| crystal | symmetry | method | resistivity ρ at 300 K [micro-ohm cm] |
|---|---|---|---|
| Sc8Ge11 | Imm2 | ML-r²SCAN | 69 |
| Rh<sub>5</sub>Zn<sub>5</sub>La<sub>6</sub> | Cmcm | ML-r²SCAN | 148 |
| Zr3PS2 | Immm | ML-r²SCAN | 38.6 |
| Th<sub>4</sub>NiN<sub>4</sub> | I4/mmm | ML-PBEsol | 24.1 |
| Zr<sub>4</sub>Ni<sub>3</sub> | R-3m | ML-PBEsol with spin–orbit coupling | 64 |
| Sn<sub>2</sub>Zr | Cmcm | ML-r²SCAN | 29.0 |
| CaMnSi2 | Cmcm | ML-r²SCAN | 65 |
| PtCa<sub>2</sub>Si<sub>3</sub> | Fmmm | ML-r²SCAN | 33.0 |
| Pd<sub>8</sub>Mo | C2/m | ML-r²SCAN | 27.3 |
| ScNi5 | P6/mmm | ML-PBEsol with spin–orbit coupling | 12.5 |
| Al<sub>3</sub>Pt<sub>2</sub>Ru | P4/mmm | ML-PBEsol with spin–orbit coupling | 8.6 |
| Hf<sub>3</sub>LiN<sub>4</sub> | Pm-3m | ML-PBEsol | 13.8 |